Properties predicted by machine learning for real and hypothetical materials

[ML-r2SCAN] MgZn5OF11 (space group P63/mmc), (21-30) surface, from the bulk band edges: ionization energy = 7.16 eV
[ML-r2SCAN+rVV10] TlNaRb₂Br₄(011) slab (space group P2/m), from the bulk band edges: ionization energy = 5.43 eV
[ML-r2SCAN] La₂OC₂N₄(100) slab (space group C2/c), from the bulk band edges: ionization energy = 5.92 eV
[ML-HSE06] C₉H₆O₄Zn(021) slab (space group P2₁/c), from the bulk band edges: ionization energy = 7.11 eV
[ML-HSE06] Sr5MgSiO8 (space group C2), (201) surface, from the bulk band edges: ionization energy = 5.19 eV
[ML-r2SCAN+rVV10] P₂S₃(010) slab (space group P2₁/c), from the bulk band edges: ionization energy = 6.18 eV
[ML-r2SCAN] tetragonal KBH₄(100) slab, from the bulk band edges: ionization energy = 7.21 eV
[ML-r2SCAN] CsH(100) slab (space group Fm3̄m), from the bulk band edges: ionization energy = 3.30 eV
[ML-HSE06] Ta3NbS6 (space group P-6), (12-31) surface, from the bulk band edges: ionization energy = 4.63 eV
[ML-r2SCAN+rVV10] Zn₃O₂Te(110) slab (space group Cmc2₁), from the bulk band edges: ionization energy = 5.62 eV
[ML-r2SCAN] CuTeF₆(111) slab (space group P1̄), from the bulk band edges: ionization energy = 6.89 eV
[ML-r2SCAN+rVV10] SnFr₂As₂(120) slab (space group Ibam), from the bulk band edges: ionization energy = 2.66 eV
[ML-HSE06] Zr₂CaBaO₆(101̄7) slab (space group R3), from the bulk band edges: ionization energy = 6.26 eV
[ML-HSE06] SnS₂(101̄3) slab (space group P3̄m1), from the bulk band edges: ionization energy = 7.20 eV
[ML-r2SCAN] CaLiAs(100) slab (space group Pnma), from the bulk band edges: ionization energy = 2.13 eV
[ML-HSE06] Cs2CuTaSe4 (space group Pmmn), (001) surface, from the bulk band edges: ionization energy = 4.69 eV
[ML-r2SCAN+rVV10] Ga₆MgGeP₈(110) slab (space group I4̄2m), from the bulk band edges: ionization energy = 5.50 eV
[ML-HSE06] InBa₃P₃(100) slab (space group Cmce), from the bulk band edges: ionization energy = 3.36 eV
[ML-r2SCAN+rVV10] HfCu₄S₄(110) slab (space group I4̄2m), from the bulk band edges: ionization energy = 5.31 eV
[ML-r2SCAN+rVV10] C₇H₄N₂O₂S₂(010) slab (space group P2₁/c), from the bulk band edges: ionization energy = 5.42 eV
[ML-r2SCAN+rVV10] CuMnNaB₃Se₅(102) slab (space group Pmc2₁), from the bulk band edges: ionization energy = 4.89 eV
[ML-r2SCAN+rVV10] Sn₂H₃GePO₃Cl₂(001) slab (space group P1̄), from the bulk band edges: ionization energy = 6.11 eV
[ML-HSE06] SnBrF(100) slab (space group Pna2₁), from the bulk band edges: ionization energy = 6.50 eV
[ML-HSE06] chalcopyrite InGaSb₂(101) slab, from the bulk band edges: ionization energy = 4.58 eV